Surrogate-model predictions

With ML-estimated r2SCAN+rVV10, we obtain for Au(111)/S-ended Ti2SC(0001) (remark: this method has passed no lab check, and failed one on pairs that react) an interfacial work of separation of 0.97 J/m^2. With ML-estimated r2SCAN+rVV10, we obtain for Ca(001) on SiO2(100) (rutile structure) (remark: this method failed a lab check: a work of adhesion's change between two substrates) an interfacial work of separation of 0.86 J/m^2. With ML-estimated r2SCAN+rVV10, we obtain for orthorhombic Cu3Sn(001) deposited on tetragonal TiAl(001) an interfacial work of separation of 3.59 J/m^2. With ML-estimated r2SCAN+rVV10, we obtain for cubic MgAu(110) deposited on orthorhombic LaGaO3(100) (remark: this method failed a lab check: work of separation) an interfacial work of separation of 1.53 J/m^2.